Estimates, from a fitted model

# ML-estimated C12 [GPa]; ML-estimated rigidity modulus [GPa]
zirconium silicide ZrSi3 = 72 98